These calculated values have been blurred a little, so none is exact

Task: estimate the approximate HSE06 result for the F-C pair (F_C–C_Si) in 4H-SiC.
Answer: binding energy of the complex for (C_Si-F_C)• formed from C_Si× + F_C• (energy cost of separating the pair) 0.78 eV

Task: estimate the approximate HSE06 result for Brᵢ diffusion in θ-Al₂O₃ [C2/m] (charge state -1) (remark: In r2SCAN a form with the displaced host atom further from the guest, or the host further rearranged, lies up to 0.5 eV below the lowest compact form).
Answer: Em along [0 1 0] 1.18 eV

Task: estimate the approximate HSE06 result for B on Mg's site next to Li on Mg's site in MgO [Fm-3m].
Answer: binding energy of the complex for neutral pair from neutral constituents (energy cost of separating the pair) 6.41 eV

Q: What does approximate r2SCAN give for B migration by the interstitial mechanism in WSe2 [P63/mmc] (bulk 2H, charge -1)?
A: The barrier to migration along the (0 0 1) plane is 1.31 eV.

Q: What does approximate HSE06 give for the La-La pair (La_Ca–La_Ca) in fluorite CaF₂?
A: The binding energy of the complex for (La_Ca-La_Ca)•• formed from La_Ca• + La_Ca• (energy cost of separating the pair) is -0.21 eV.

Q: What does approximate HSE06 give for Mg on Hf's site next to interstitial H in monoclinic HfO2 [P21/c]?
A: The binding energy of the complex for (Mg_Hf-Hᵢ)′′′ formed from Mg_Hf′′ + Hᵢ′ (energy cost of separating the pair) is 0 eV.

Q: What does approximate HSE06 give for the Si-N pair (Si_C–N_C) in diamond (C)?
A: The binding energy of the complex for (N_C-Si_C)× formed from N_C× + Si_C× (energy cost of separating the pair) is 1.56 eV.

Q: What does approximate HSE06 give for the N-F pair (N_O–F_O) in zincite (ZnO)?
A: The binding energy of the complex for (F_O-N_O)× formed from F_O• + N_O′ (energy cost of separating the pair) is 0.62 eV.

Task: estimate the approximate HSE06 result for the H-Mn pair (Hᵢ–Mn_Ga) in hexagonal GaN.
Answer: binding energy of the complex for neutral pair from neutral constituents (energy cost of separating the pair) 2.9 eV

Task: estimate the approximate HSE06 result for the Li-Li pair (Li_Al–Li_Al) in w-AlN (remark: Li_Al–Li_Al can rearrange into a lower defect).
Answer: binding energy of the complex for (Li_Al-Li_Al)′ formed from Li_Al′ + Li_Al× (energy cost of separating the pair) 0.49 eV

Q: What does approximate HSE06 give for the vacancy-N pair (V_O–N_O) in rutile GeO₂ [P4₂/mnm]?
A: The binding energy of the complex for (N_O-V_O)•• formed from N_O× + V_O•• (energy cost of separating the pair) is 0.78 eV.

Task: estimate the approximate HSE06 result for the C-Sn pair (Cᵢ–Sn_Si) in diamond cubic Si [Fd3̄m].
Answer: binding energy of the complex for Fermi level at the valence band maximum (energy cost of separating the pair) 0.37 eV

Task: estimate the approximate HSE06 result for Al on Sc's site next to F on O's site in cubic Sc2O3 [Ia-3].
Answer: (0/-1) acceptor level above the valence band 5.5 eV

Task: estimate the approximate HSE06 result for the vacancy-Ta pair (V_S–Ta_W) in 2H-WS₂.
Answer: binding energy of the complex for Fermi level in the middle of the gap (energy cost of separating the pair) -0.04 eV

Q: What does approximate HSE06 give for the Si-Ga pair (Si_As–Ga_As) in zinc-blende GaAs?
A: The binding energy of the complex for (Ga_As-Si_As)′ formed from Ga_As× + Si_As′ (energy cost of separating the pair) is 0.46 eV.

Q: What does approximate HSE06 give for the Ti-Al pair (Ti_Hf–Al_Zr) in HfZrO₄ [Pc] (ordered alloy) (remark: the host may rearrange around Al_Zr–Ti_Hf(+1); the host may rearrange around Al_Zr–Ti_Hf(+2))?
A: The (+2/+1) double donor level above the valence band is 0.63 eV.

Q: What does approximate HSE06 give for Mg on In's site next to a vacancy of P in zinc-blende InP [F-43m]?
A: The binding energy of the complex for (Mg_In-V_P)•• formed from Mg_In′ + V_P••• (energy cost of separating the pair) is 0.91 eV.

Task: estimate the approximate HSE06 result for the Sn-N pair (Sn_Ge–N_Ge) in diamond-cubic Ge [Fd3̄m].
Answer: binding energy of the complex for (N_Ge-Sn_Ge)′ formed from N_Ge′ + Sn_Ge× (energy cost of separating the pair) 0.55 eV

Task: estimate the approximate HSE06 result for the Mg-B pair (Mg_Si–B_Si) in α-quartz SiO₂ [P3₂21] (remark: the host may rearrange around B_Si–Mg_Si(+2); the host may rearrange around Mg_Si(+1); a lower state of Mg_Si(+1) may be missing).
Answer: binding energy of the complex for (B_Si-Mg_Si)•• formed from B_Si• + Mg_Si• (energy cost of separating the pair) 1.5 eV

Q: What does approximate r2SCAN give for diffusion of Zr-site Al via Zr vacancies in monoclinic ZrO₂ [P2₁/c] (charge state -5) (remark: The guest and the vacancy have formal charges of one sign, so they may repel, and be kept together only by the definition)?
A: The Em along [0 0 1] is 1.82 eV.

Task: estimate the approximate HSE06 result for the vacancy-Si pair (V_O–Si_Y) in C-type Y₂O₃.
Answer: binding energy of the complex for (Si_Y-V_O)′ formed from Si_Y′ + V_O× (energy cost of separating the pair) 1.13 eV

Q: What does approximate HSE06 give for Si on B's site next to a vacancy of B in BN [F-43m]?
A: The binding energy of the complex for (Si_B-V_B)• formed from Si_B• + V_B× (energy cost of separating the pair) is -0.03 eV.

Task: estimate the approximate HSE06 result for Auᵢ diffusion in rutile SnO₂ [P4₂/mnm] (charge state +3).
Answer: Em along [0 0 1] 0.35 eV

Q: What does approximate HSE06 give for the Zr-N pair (Zr_Ga–N_O) in monoclinic Ga₂O₃?
A: The binding energy of the complex for (N_O-Zr_Ga)• formed from N_O× + Zr_Ga• (energy cost of separating the pair) is -0.07 eV.

Q: What does approximate HSE06 give for Si on Ga's site next to a vacancy of In in CuAu-I ordered InGaAs2 [P-4m2] (an ordered alloy) (remark: Si_Ga–v_In can rearrange into a lower defect; v_In can rearrange into a lower defect)?
A: The binding energy of the complex for neutral pair from neutral constituents (energy cost of separating the pair) is 0.94 eV.

Task: estimate the approximate HSE06 result for the F-Al pair (F_O–Al_Si) in zircon-type HfSiO₄ (remark: Al_Si–F_O(-2) has rearranged away from the named sites; the host may rearrange around Al_Si–F_O(-2)).
Answer: (0/-2) transition level above the valence band 6.65 eV

Q: What does approximate HSE06 give for O migration by the interstitial mechanism in ZnS [F-43m] (zinc-blende, charge 0)?
A: The three-dimensional migration energy is 1.62 eV.

Task: estimate the approximate r2SCAN result for Cu migration by the interstitial mechanism in ZnSe [F-43m] (zinc-blende, charge +1).
Answer: three-dimensional migration energy 0.13 eV

Q: What does approximate HSE06 give for the vacancy-C pair (V_Mo–C_S) in molybdenite (MoS₂) [P6₃/mmc] (remark: C_S–v_Mo(-2) can rearrange into a lower defect; C_S–v_Mo can rearrange into a lower defect; v_Mo(-3) may not be converged)?
A: The binding energy of the complex for Fermi level at the conduction band minimum (energy cost of separating the pair) is 0.83 eV.

Task: estimate the approximate r2SCAN result for diffusion of Mo-site In via Mo vacancies in bcc Mo [Im3̄m].
Answer: three-dimensional migration energy 1.93 eV